Estimated by a model fitted to DFT

Formula & Functional & Remark & Work of separation [J m⁻²] \\
\hline
P63/mmc Ti2AlC(0001) on R3m NiS(11-20) & ML-predicted r2SCAN+rVV10 & - & 4 \\
copper gallium diselenide (110) (I$\bar{4}$2d) grown on potassium bromide (100) (Fm$\bar{3}$m) & ML-predicted r2SCAN+rVV10 & - & 0.2 \\
Zr$_2$Ni(110) (I4/mcm) grown on vanadium dihydride (111) (Fm$\bar{3}$m) & ML-predicted r2SCAN+rVV10 & - & 3.1 \\
potassium triselenide (110) (Cmc2$_1$) grown on lithium selenide (111) (Fm$\bar{3}$m) & ML-predicted r2SCAN+rVV10 & - & 0.2 \\
ruthenium aluminide (111) (Pm$\bar{3}$m) grown on hafnium disilicide (001) (Cmcm) & ML-predicted r2SCAN+rVV10 & - & 4.9 \\
P63/mmc MnBi(10-10) on P4/nmm ZrS(001) & ML-predicted r2SCAN+rVV10 & - & 0.4 \\
interface between molybdenum(110) and strontium fluoride (111) & ML-predicted r2SCAN+rVV10 & this method failed a lab check: a work of adhesion's change between two substrates & 0.6 \\
Ti$_3$AlC(100) (Pm$\bar{3}$m) grown on lanthanum oxychloride (001) (P4/nmm) & ML-predicted r2SCAN+rVV10 & this method failed a lab check: work of separation & 1 \\
ZrRh$_3$(110) (Pm$\bar{3}$m) grown on nickel(II) sulfide (10$\bar{1}$1) (R3m) & ML-predicted r2SCAN+rVV10 & - & 3 \\
Pm-3m LaZn(110) on C2/m SrBi2O4(100) & ML-predicted r2SCAN+rVV10 & this method failed a lab check: work of separation & 1.4 \\
scandium trialuminide (110) (Pm$\bar{3}$m) grown on diniobium carbide (100) (Pnma) & ML-predicted r2SCAN+rVV10 & - & 3.6 \\
molybdenum(110) (Im$\bar{3}$m) grown on disilicon dinitride oxide (110) (Cmc2$_1$) & ML-predicted r2SCAN+rVV10 & this method failed a lab check: work of separation & 2.6 \\